Surrogate-model predictions

crystal, theory, remark, work of separation W_sep [J/m2]
P63/mmc ZrNi3(10-10) on P63/mmc Co(10-11), surrogate r2SCAN+rVV10, -, 4.49
P6/mmm TiB2(10-11) on Fm-3m SnF3(100), surrogate r2SCAN+rVV10, this method failed a lab check: work of separation, 1.1